Surrogate-model predictions

Q: What does ML-predicted HSE06 give for a nearest-neighbor pair of sodium at a silicon site and substitutional fluorine on the oxygen sublattice in α-quartz SiO2?
A: The binding energy of the neutral pair is 7.05 eV.

Q: What does estimated HSE06 give for Y at a site normally held by Hf in the first coordination shell of Cu occupying one Hf site in monoclinic HfO2 in P21/c?
A: The binding energy of the +1 complex is 0.98 eV.

Q: What does ML-HSE06 give for one Si atom in place of a host Ga atom immediately neighbouring Si on the O sublattice in β-Ga2O3?
A: The complex binding energy, Si_Ga(+1) + Si_O(-1) → Si_Ga–Si_O(0) is 0.68 eV.

Task: estimate the ML-predicted HSE result for a vanadium-on-carbon substitution complexed with antisite carbon on the silicon sublattice in 3C-SiC.
Answer: E$_b$ (> 0 is attractive) for Fermi energy at the valence band edge 1.98 eV

Task: estimate the ML-predicted HSE06 result for an interstitial Mn atom with interstitial K as its nearest neighbour in silicon.
Answer: fixed-charge binding energy (q = +2) 0.01 eV

Q: What does surrogate HSE06 give for C on O's site next to Zn on Y's site in bixbyite Y2O3?
A: The binding energy in the neutral charge state is 3.94 eV.

Q: What does ML-estimated HSE06 give for Be substituting for Al paired with Mg on the Al site in α-Al2O3?
A: The defect-pair binding energy for Be_Al(+2) + Mg_Al(0) → Be_Al–Mg_Al(+2) is 0.5 eV.

Task: estimate the ML-predicted HSE06 result for the Zr_Be substitutional defect and H at an interstitial site on neighbouring sites in bromellite (BeO).
Answer: pair binding energy at total charge +1 3.59 eV

Task: estimate the ML-HSE06 result for a complex of a single Ti atom replacing Si and Ga at a site normally held by N at nearest-neighbour separation in β-Si3N4.
Answer: association energy for Ga_N(+3) + Ti_Si(0) → Ga_N–Ti_Si(+3) 1.56 eV

Task: estimate the ML-estimated HSE06 result for the Sc_Ti-Co_i pair in tetragonal SrTiO3.
Answer: binding energy of the complex formed via Sc_Ti(-1) + Co_i(+1) → Sc_Ti–Co_i(0) 0.07 eV

Q: What does ML-estimated HSE06 give for C on N's site next to Nb on Ga's site in wurtzite GaN?
A: The binding energy associated with C_N(-1) + Nb_Ga(+1) → C_N–Nb_Ga(0) is 0.81 eV.

Q: What does ML-predicted HSE06 give for the first-neighbour pair formed by substitutional Nb on the Al site and an interstitial K atom in wurtzite AlN in P63mc?
A: The binding energy, neutral complex from neutral partners is 1.49 eV.